This document contains no calculations or measurements, only machine-learned estimates of what each named method would give. Some random noise has been added.

In ML-HSE06 hybrid DFT, the pair binding energy (neutral pair from neutral constituents, energy cost of separating the pair) associated with silver on the tin site next to interstitial titanium in α-tin monoxide is 2.3 eV.
The ML-HSE06 hybrid DFT result for the binding energy (positive if they attract) (between neutral defects) of a complex of a F substitutional on O and the O self-interstitial in alpha-quartz SiO2 (P3221) is 4.81 eV.
The short answer is that the ML-HSE06 hybrid DFT pair binding energy (neutral pair from neutral constituents, positive if bound) for the (Br_O–Se_O) defect complex in o-hafnium(IV) oxide (Pca21) is about 0.2 eV.
We report the ML-HSE06 hybrid DFT binding energy for neutral pair from neutral constituents (positive if bound) for interstitial O next to interstitial Pd in 2H-WS2 (P63/mmc) as 0.5 eV.
For a system consisting of bromine replacing oxygen complexed with sulfur replacing oxygen (Br(O)–S(O)) in anatase TiO2, the ML-HSE06 hybrid DFT binding energy (positive if they attract) (between neutral defects) is about 0.49 eV.
Applied to Te on O's site next to interstitial Mo in cubic Sc2O3 (Ia-3), ML-HSE06 hybrid DFT gives the E_bind (energy released on pairing) for neutral defects as -0.2 eV.
Evaluating the complex binding energy (positive if bound) for neutral defects for H at an interstitial site next to vanadium at an interstitial site in zinc-blende indium phosphide (F-43m) with ML-HSE06 hybrid DFT gives 1.9 eV.
Checked the ML-HSE06 hybrid DFT E_bind (neutral defects, positive means attraction) for Cl on O's site next to interstitial Fe in monoclinic ZrO2 (P21/c) and got about -0.3 eV.
The ML-HSE06 hybrid DFT value of the pair binding energy (neutral defects, > 0 is attractive) for Bi on Sb's site next to H on Sb's site in zinc-blende GaSb (F-43m) is 0.3 eV.
What does ML-HSE06 hybrid DFT give for the binding energy (positive if they attract) (between neutral defects) of the (S_Se–Si_Se) defect complex in zinc blende ZnSe (F-43m, #216)? 0.1 eV.
Result for $\mathrm{As_{O}}$-$\mathrm{Pt_{i}}$ in rutile SnO$_{2}$, ML-HSE06 hybrid DFT level, binding energy (positive if they attract) (between neutral defects): 3.1 eV.
Note that the ML-HSE06 hybrid DFT Eb (energy cost of separating the pair) for neutral pair from neutral constituents for Sb on S's site next to interstitial Au in 2H-WS2 (P63/mmc) is 0.4 eV.
